According to ML-DFT (r2SCAN), CuMn2PdGa4 (Cm) has a −Re(ε)/Im(ε) at a wavelength of 633 nm of 0.12.